* lutetium manganese gallium silicide (Lu₃Mn₃Ga₂Si) in P6̄2m, No. 189, (112̄1) surface: ML-r2SCAN surface energy γ 1.53 J/m2
* Al3 Ca1 O16 Si5 Tl1 in P1̄, No. 2: ML-DD-RSH-CAM with spin-orbit coupling estimated energy band gap 8.14 eV
* calcium magnesium vanadium oxide (CaMgV₆O₁₆) in I4/mmm, No. 139: ML-r2SCAN+U formation energy per atom -2.52 eV per atom
* largely disordered LaMg gate on a-Al₂O₃, interfacial oxygen 7 nm⁻²: ML-r2SCAN (remark: a learned potential made the glass; this method failed a lab check) EWF 3.05 eV
* Cs1 Cu1 Gd2 S3 Se1 in Cmcm, No. 63: ML-r2SCAN+rVV10 effective mass of electrons 0.69 mₑ
* Ga1 In1 S2 Te1(010) surface in Cmc2₁, No. 36: ML-r2SCAN ionisation energy 6.27 eV
* AlAsP (P content 68.75%)/Al₀.₅Ga₀.₅As₀.₇₅P₀.₂₅ heterostructure, strained to AlAs₀.₇₅P₀.₂₅ (001): ML-HSE06 + SOC (remark: this method failed a lab check) band offset CBM(Al₀.₅Ga₀.₅As₀.₇₅P₀.₂₅) − CBM(AlAs₀.₃₁₂₅P₀.₆₈₇₅) 0.45 eV
* As1 Dy3 O7 in C222₁, No. 20: ML-r2SCAN0 εs 16.3
* amorphous Ge23Ga11Te66: ML-r2SCAN+rVV10 (remark: a learned potential made the glass) modulus of elasticity 23.3 GPa
* a-Si₀.₉₆Mg₀.₀₄OxNy (N/(N+O) = 0.06): ML-r2SCAN (remark: a learned potential made the glass) formation energy E_f -2.77 eV per atom
* Y2NiPt in P4/mmm: ML-r2SCAN bulk modulus 104 GPa
* stack of two TiNbSe₄ monolayers: ML-r2SCAN+rVV10 (remark: this method failed a lab check) work of adhesion (Wad) 0.356 J/m2
* BeSiB2N4 in C2/c, (110) surface: an ML model of the study of adsorption in HSE06 (starting from r2SCAN's structures) O adsorption energy (HSE06) 1.38 eV
* magnesium hafnium nitride (MgHf₂N₃) in P3̄m1, No. 164, (112̄0) surface: ML-r2SCAN surface energy γ 1.72 J/m2
* Y-Zn-Al compound YZn₁₇Al in R3m, No. 160: ML-r2SCAN bulk modulus 92 GPa
* Ge2 O6 Si1 in P2₁, No. 4, Mg_Si center, growth conditions most conducive to defect formation: ML-r2SCAN with HSE06 band edges (remark: further charges may be stable) formation energy for EF in the middle of the band gap 3.48 eV